This document contains no calculations or measurements, only machine-learned estimates of what each named method would give. Some random noise has been added.

The short answer is that the ML-HSE06 interstitial trapping energy for the defect in Ge (Fd-3m) made by adding Na at an interstitial site to a vacancy whose nearest neighbours include four Sb (remark: all defects neutral) is 0.81 eV.
With the ML-HSE06 functional, the binding energy (cost of moving the two defects far apart, all species neutral) for SiGe containing a single C atom replacing Ge and interstitial Zn as nearest neighbours works out to 0.7 eV.
Within the ML-HSE06 approximation, the binding energy (cost of moving the two defects far apart, all species neutral) for N substituting for Ge in the first coordination shell of vanadium occupying one Ge site in SiGe takes the value 1.3 eV.
Property: defect-pair binding energy (all species neutral, positive for attraction); system: ZnS (F-43m) containing one Cu atom in an interstitial position and the C_S substitutional defect as nearest neighbours; ML-HSE06 value: 3.6 eV.
Estimated interfacial dopant segregation energy for Ru at an interstitial site at the junction of CoSi (FeSi type) and Ge(001) (remark: an idealized interface) (ML-r2SCAN): -2.78 eV.
The ML-r2SCAN number for the interfacial segregation energy of the W (bcc)/Si(111) heterointerface hosting the Pd_i defect (remark: an idealized interface) is about -1.1 eV.
Estimated relaxed separation work for Pt(001) in contact with wolframite-type InTaO4(010) across an interface containing 7.0 atoms of B per square nanometre (remark: not checked against measurements) (ML-r2SCAN): 1.83 J/m².
As for the Ir(111)/ZrO2(111) (baddeleyite structure) interface with 9.1e14 atoms/cm² of O (remark: not checked against measurements), the relaxed work of adhesion with ML-r2SCAN comes out at about 0.4 J/m².
For the Cd_Ge substitutional defect directly beside substitutional Co in germanium (remark: all defects neutral), the ML-HSE06 defect-pair binding energy is 0.4 eV.
In the ML-r2SCAN description of C at an interstitial site at the buried interface of Y3Si5-covered Ge(110) (remark: an idealized interface), the dopant segregation energy (best interface site relative to the semiconductor interior, negative if the interface is preferred) is -3.55 eV.
For SiGe, ordered as zinc blende (the real alloy is random) with substitutional Ni on the Si site sitting right next to interstitial Cu (remark: all defects neutral), we find the ML-HSE06 defect-pair binding energy to be 1.62 eV.
As for an interstitial Mn atom located at the SiGe(001)/CaGe (CrB type) boundary (remark: an idealized interface), the segregation energy (final minus initial energy as the dopant leaves the semiconductor interior for the best interface site) with ML-r2SCAN comes out at -0.79 eV.
